Machine-learning estimates, not calculations

At the estimated r2SCAN+rVV10 level, P4/nmm BiOI (001) deposited on Cmc2₁ Cs₂S₃ (110) shows an ideal work of separation of 0.21 J/m^2. At the estimated r2SCAN+rVV10 level, Pm-3m HoHg (100) deposited on Pnma Sr₃SiO (010) (remark: this method failed a lab check: work of separation) shows an ideal work of separation of 1.77 J/m^2. According to estimated r2SCAN+rVV10, Cmcm YGe₃ (010) deposited on I4₁/amd YSi₂ (103) has an ideal work of separation of 1.95 J/m^2. According to estimated r2SCAN+rVV10, Fm-3m Cu (100) deposited on I4/mcm Nb₅Si₃ (100) has an ideal work of separation of 3.64 J/m^2. According to estimated r2SCAN+rVV10, Fm-3m Co2MnSi(111) on P63/mmc Ti3Al(0001) has an ideal work of separation of 4.65 J/m^2. At the estimated r2SCAN+rVV10 level, Fm-3m Ac (111) deposited on I4/mmm Pa (110) shows an ideal work of separation of 2 J/m^2. At the estimated r2SCAN+rVV10 level, Im-3m Ta (110) deposited on Pm-3m HoTl (100) shows an ideal work of separation of 3.21 J/m^2. At the estimated r2SCAN+rVV10 level, R-3m Bi (0001) deposited on Ibam SiS₂ (010) (remark: this method failed a lab check: work of separation) shows an ideal work of separation of 0.23 J/m^2. According to estimated r2SCAN+rVV10, P4/nmm TaMoN (001) deposited on Pnnm CaCl₂ (110) (remark: this method failed a lab check: work of separation) has an ideal work of separation of 0.51 J/m^2. According to estimated r2SCAN+rVV10, Ga(010) on NbB(010) (CrB structure) (remark: this method has passed no lab check, and failed one on pairs that react) has an ideal work of separation of 3.35 J/m^2. According to estimated r2SCAN+rVV10, P6₃/mcm Zr₅Al₃C (0001) deposited on P6₃mc PbI₂ (0001) (remark: this method failed a lab check: work of separation) has an ideal work of separation of 1.41 J/m^2. According to estimated r2SCAN+rVV10, R-3m PtCoO₂ (01-12) deposited on C2/m BaBiO₃ (111) (remark: this method failed a lab check: work of separation) has an ideal work of separation of 1.35 J/m^2. According to estimated r2SCAN+rVV10, Pm-3n V₃Sn (100) deposited on P4/nmm InBi (001) has an ideal work of separation of 2.05 J/m^2. According to estimated r2SCAN+rVV10, CuPd (110)/C49-structured TiSi₂ (010) (remark: this method has passed no lab check, and failed one on pairs that react) has an ideal work of separation of 3.7 J/m^2. At the estimated r2SCAN+rVV10 level, Pm-3m NbO (110) deposited on Fm-3m KI (110) (remark: this method failed a lab check: work of separation) shows an ideal work of separation of 0.49 J/m^2. At the estimated r2SCAN+rVV10 level, Pm-3m HoRh (110) deposited on P2₁/c NdCuS₂ (001) (remark: this method failed a lab check: work of separation) shows an ideal work of separation of 1.83 J/m^2. According to estimated r2SCAN+rVV10, P6/mmm YGa₂ (10-11) deposited on I-42d MgSiAs₂ (110) (remark: this method failed a lab check: work of separation) has an ideal work of separation of 1.4 J/m^2. At the estimated r2SCAN+rVV10 level, C2/m NbAs₂ (001) deposited on I4/mmm NbGa₃ (101) shows an ideal work of separation of 2.59 J/m^2. According to estimated r2SCAN+rVV10, P4/mmm TiAl (101) deposited on P2₁ HfZrO₄ (001) [ferroelectric hafnia (100)] (remark: this method failed a lab check: work of separation) has an ideal work of separation of 2.16 J/m^2. According to estimated r2SCAN+rVV10, Pnma ZrPtGe (001) deposited on C2/c BiO₂ (111) (remark: this method failed a lab check: work of separation) has an ideal work of separation of 4.36 J/m^2. At the estimated r2SCAN+rVV10 level, I4/mmm Pt₂Si (101) deposited on P6₃/mmc InSe (0001) (remark: this method failed a lab check: work of separation) shows an ideal work of separation of 0.96 J/m^2. According to estimated r2SCAN+rVV10, P-31c Ti₆O (0001) deposited on Pm-3m NbO (100) has an ideal work of separation of 4.24 J/m^2. At the estimated r2SCAN+rVV10 level, Pm-3m SrZrO₃ (100) deposited on Pnma SrSnO₃ (010) shows an ideal work of separation of 3.13 J/m^2. At the estimated r2SCAN+rVV10 level, Im-3m Mo(110) on Pnma PdSi(011) shows an ideal work of separation of 3.69 J/m^2. At the estimated r2SCAN+rVV10 level, P-31m Ta₂N (0001) deposited on Pm-3m YbIn (100) shows an ideal work of separation of 3.3 J/m^2. According to estimated r2SCAN+rVV10, P2₁/m TaSe₃ (10-1) deposited on I4₁md NbAs (101) has an ideal work of separation of 1.43 J/m^2. At the estimated r2SCAN+rVV10 level, P6₃mc Ru₇B₃ (11-20) deposited on Pm-3m LaSn₃ (110) shows an ideal work of separation of 3.17 J/m^2. At the estimated r2SCAN+rVV10 level, Pnma CaSnO₃ (100) deposited on Pnma YScO₃ (100) shows an ideal work of separation of 3.41 J/m^2. According to estimated r2SCAN+rVV10, Fm-3m Au (111) deposited on Pmn2₁ WTe₂ (001) has an ideal work of separation of 0.64 J/m^2. According to estimated r2SCAN+rVV10, I-4 ZnAl₂Se₄ (100) deposited on R-3c LaAlO₃ (01-12) has an ideal work of separation of 0.36 J/m^2. At the estimated r2SCAN+rVV10 level, Imma BaPbO₃ (121) deposited on Pnma LaYO₃ (100) shows an ideal work of separation of 2.14 J/m^2. At the estimated r2SCAN+rVV10 level, P6₃/mmc Hf₂S (0001) deposited on P-31m Ta₂N (0001) shows an ideal work of separation of 4.67 J/m^2.